Estimated by a model fitted to DFT

## Cmcm TiSi₂(010)/C2/m BaBiO₃(010) junction
ML-predicted r2SCAN+rVV10 results
remark: this method failed a lab check: work of separation
work of separation: 3.52 J/m²

## P6₃/mmc Ti(0001)/I4/mcm Hf₂Si(101) junction
ML-predicted r2SCAN+rVV10 results
work of separation: 4.09 J/m²